1. amorphous S-Sb-Se-As (24 at.% Sb, 8 at.% Se and 6 at.% As, balance S): ML-r2SCAN meta-GGA (remark: a learned potential made the glass) static dielectric constant 15
2. amorphous Se-As-Sb (8 at.% As and 6 at.% Sb, balance Se): ML-r2SCAN+D3 (remark: a learned potential made the glass) per-atom formation energy 0.0 eV/atom
3. orthorhombic CaMg2Zn6 (Immm, No. 71): ML-r2SCAN meta-GGA modulus of rigidity (G) 23 GPa
4. ErPd2Sn (Fm-3m): ML-r2SCAN meta-GGA E_form -0.9 eV/atom